Approximate values from a learned model for real and hypothetical materials.

crystal	symmetry	method	result
AgHgSeCl	Pbam, no. 55	ML-r2SCAN	highest LO phonon frequency at Γ 262 cm^-1
Y$_{3}$MgPd$_{4}$	P4/mmm, no. 123	ML-r2SCAN	imaginary permittivity ε″ at 633 nm 8